Estimated by a model fitted to DFT

ML-predicted HSE06 run on HfO2 [Pca21], In_Hf substitutional defect directly beside the Al_Hf substitutional defect (remark: shallow levels aren't counted) finished: ε(0/-2) − E_V = 1.44 eV
ML-estimated HSE06 run on β-Si3N4, Ca replacing a Si atom paired with Ga replacing a Si atom (remark: shallow levels aren't counted) finished: E(-2/-3) − E_VBM = 2.72 eV
surrogate HSE06 run on bixbyite In2O3, N at an O site next to an extra, interstitial C atom (remark: shallow levels aren't counted) finished: transition level above valence band (+3/+1) = 2.2 eV
ML-estimated HSE06 run on monoclinic ZrO2 [P21/c], W-on-Zr substitution and the Cu_i defect side by side (remark: shallow levels aren't counted) finished: +2/+1 level relative to the VBM = 3.3 eV
surrogate HSE06 run on wurtzite AlN [P63mc], La on Al's site next to Se on N's site (remark: shallow levels aren't counted) finished: ε(+3/+1) referenced to the valence band edge = 0.37 eV